Surrogate-model predictions

At the ML-HSE06 level, C on In's site next to interstitial H in CuAu-I ordered InGaAs2 (P-4m2) (an ordered alloy) (remark: shallow levels aren't counted) shows a (+/0) charge transition level below the CBM of 0.18 eV.
At the ML-estimated HSE06 level, the Zn<sub>Al</sub>–Ni<sub>i</sub> pair in sapphire (Al<sub>2</sub>O<sub>3</sub>) (remark: shallow levels aren't counted) shows a (+/0) charge transition level above the VBM of 3.32 eV.
According to ML-HSE06, the Si<sub>Hf</sub>–Li<sub>i</sub> pair in ferroelectric orthorhombic HfO<sub>2</sub> has a binding energy E<sub>b</sub> for neutral defects (energy released on pairing) of 1.55 eV.
At the surrogate HSE06 level, Ru migration by the vacancy mechanism in SiC (P63mc) (4H, on Si's site, paired with a vacancy of Si, charge 0) shows a migration barrier of 5.05 eV.
At the estimated HSE06 level, the Al<sub>Si</sub>–K<sub>Si</sub> pair in Si shows a binding energy E<sub>b</sub> for neutral defects (energy released on pairing) of 1.79 eV.
According to ML-predicted r2SCAN, Mg migration by the interstitial mechanism in C (Fd-3m) (diamond-cubic, charge 0) has a migration barrier of 2.36 eV.
According to ML-estimated HSE06, the Ag<sub>Hf</sub>–C<sub>Si</sub> pair in zircon-type HfO<sub>4</sub>Si has a binding energy E<sub>b</sub> for (Ag<sub>Hf</sub>–C<sub>Si</sub>) (q = -2) formed from Ag<sub>Hf</sub> (q = -2) + C<sub>Si</sub> (q = 0) (energy released on pairing) of 0.77 eV.
According to ML-HSE06, Ba on Zr's site next to C on O's site in monoclinic ZrO2 (P21/c) (remark: shallow levels aren't counted) has a (2+/−) charge transition level below the CBM of 1.87 eV.
According to ML-HSE06, the Cu<sub>Zn</sub>–Fe<sub>i</sub> pair in OZn has a binding energy E<sub>b</sub> for E<sub>F</sub> at midgap (energy released on pairing) of 0.77 eV.
At the ML-estimated HSE06 level, Sc on Mo's site next to interstitial H in 2H-MoS2 (P63/mmc) shows a binding energy E<sub>b</sub> for (Sc<sub>Mo</sub>–H<sub>i</sub>) (q = 0) formed from Sc<sub>Mo</sub> (q = -1) + H<sub>i</sub> (q = +1) (energy released on pairing) of 0.82 eV.
According to estimated HSE06, the Se<sub>O</sub>–Si<sub>Ga</sub> pair in β-Ga<sub>2</sub>O<sub>3</sub> (C2/m, No. 12) has a binding energy E<sub>b</sub> for (Se<sub>O</sub>–Si<sub>Ga</sub>) (q = +5) formed from Se<sub>O</sub> (q = +4) + Si<sub>Ga</sub> (q = +1) (energy released on pairing) of -1.5 eV.
According to surrogate HSE06, the F<sub>Te</sub>–H<sub>i</sub> pair in CdTe (remark: shallow levels aren't counted) has a (2+/0) charge transition level above the VBM of 0.84 eV.
At the estimated r2SCAN level, Ge<sub>i</sub> migration in hexagonal BN (P6<sub>3</sub>/mmc, No. 194) (singly positive) shows a migration barrier of 0.26 eV.
At the surrogate HSE06 level, Nb on Ga's site next to Si on O's site in InGaZnO4 (P2/m) (an ordered alloy) (remark: shallow levels aren't counted) shows a (6+/4+) charge transition level above the VBM of 0.99 eV.
At the ML-HSE06 level, the Ga<sub>As</sub>–Hf<sub>Ga</sub> pair in AsGa shows a binding energy E<sub>b</sub> for (Ga<sub>As</sub>–Hf<sub>Ga</sub>) (q = 0) formed from Ga<sub>As</sub> (q = -1) + Hf<sub>Ga</sub> (q = +1) (energy released on pairing) of 0.61 eV.
At the surrogate HSE06 level, the P<sub>O</sub>–Si<sub>In</sub> pair in c-In<sub>2</sub>O<sub>3</sub> shows a binding energy E<sub>b</sub> for (P<sub>O</sub>–Si<sub>In</sub>) (q = +2) formed from P<sub>O</sub> (q = +1) + Si<sub>In</sub> (q = +1) (energy released on pairing) of 1.2 eV.
According to estimated HSE06, the Ga<sub>Zr</sub>–Re<sub>Hf</sub> pair in ordered Hf<sub>0.5</sub>Zr<sub>0.5</sub>O<sub>2</sub> (Pc, No. 7) (modeled as an ordered alloy) has a binding energy E<sub>b</sub> for (Ga<sub>Zr</sub>–Re<sub>Hf</sub>) (q = -1) formed from Ga<sub>Zr</sub> (q = -1) + Re<sub>Hf</sub> (q = 0) (energy released on pairing) of 0.13 eV.
According to ML-HSE06, Ru migration by the interstitial mechanism in GaN (P63mc) (wurtzite, charge +1) has a migration barrier of 1.23 eV.
According to ML-r2SCAN, Fe migration by the vacancy mechanism in ZnSe (F-43m) (zinc-blende, on Zn's site, paired with a vacancy of Zn, charge -1) has a migration barrier of 1.34 eV.
At the estimated HSE06 level, Ga on P's site next to a vacancy of P in zinc-blende InP (F-43m) (remark: shallow levels aren't counted) shows a (2+/+) charge transition level above the VBM of 0.33 eV.
At the surrogate HSE06 level, the Ca<sub>La</sub>–P<sub>O</sub> pair in hexagonal La<sub>2</sub>O<sub>3</sub> (P-3m1, No. 164) (remark: shallow levels aren't counted) shows a (2+/0) charge transition level below the CBM of 2.64 eV.